Estimated by a model fitted to DFT

crystal, symmetry, case, theory, result
alpha-Al2O3, R-3c, Mg on Al's site next to Mg on Al's site, estimated HSE06, pair binding energy at total charge +1 0.51 eV
zinc-blende GaAs, -, N on the As site next to P replacing a Ga atom, ML-predicted HSE06, pair binding energy at total charge +1 0.3 eV
3C-SiC, -, Ge atom occupying a Si site next to Ge in place of one Si atom, estimated HSE06, fixed-charge binding energy for Ge_Si(0) + Ge_Si(0) → Ge_Si–Ge_Si(0) -0.06 eV
wurtzite ZnO, -, Ga occupying one O site paired with a single Zn interstitial at nearest-neighbour distance, estimated HSE06, binding energy with pair and constituents neutral 3.45 eV
tetragonal GeO2, -, "complex of a Sc_Ge substitution and an extra, interstitial Be atom", ML-predicted HSE06, binding energy (positive if they attract) (Fermi level at the valence band's top) 0.65 eV
alpha-quartz SiO2, P3221, nearest-neighbour pair of the Be-on-Si substitution and a single Sn atom replacing Si, surrogate HSE06, binding energy (positive if they attract) (Be_Si(+1) + Sn_Si(0) → Be_Si–Sn_Si(+1)) 0.65 eV
wurtzite AlN, -, O atom occupying a N site paired with an O atom at an interstitial site, ML-HSE06, binding energy (positive if they attract) (O_N(+1) + O_i(0) → O_N–O_i(+1)) 0.45 eV
zinc-blende ZnS, -, O on S's site next to Sn on Zn's site, surrogate HSE06, binding energy (positive if they attract) (O_S(0) + Sn_Zn(+2) → O_S–Sn_Zn(+2)) 0.42 eV
monoclinic HfO2, -, As_O-Sn_Hf pair, ML-HSE06, binding energy (positive if they attract) (As_O(+1) + Sn_Hf(0) → As_O–Sn_Hf(+1)) 0.58 eV
monoclinic ZrO2, -, Cu interstitial next to an extra N atom between lattice sites, ML-HSE06, charge-neutral pair binding energy 2.98 eV
beta-Ga2O3, -, Mo_Ga substitutional defect with an interstitial Mn atom as its nearest neighbour, ML-predicted HSE06, pair binding energy for a Fermi level at the conduction band's bottom 0.5 eV
bulk 2H-WSe2, -, C-on-Se substitution with an extra N atom between lattice sites as its nearest neighbour, surrogate HSE06, E_B (neutral) 2.67 eV
diamond, -, vacancy of C next to interstitial F, estimated HSE06, neutral binding energy 5.77 eV
wurtzite GaN, P63mc, Mn on Ga's site next to P on Ga's site, ML-estimated HSE06, complex binding energy for total charge +1 1.15 eV
diamond cubic Si, Fd-3m, Fe at an interstitial site and Mn at an interstitial site on neighbouring sites, ML-HSE06, binding energy (positive if they attract) (Fermi level at the valence band's top) -0.17 eV
bixbyite In2O3, Ia-3, Be on In's site next to W on In's site, estimated HSE06, neutral complex dissociation energy 2.91 eV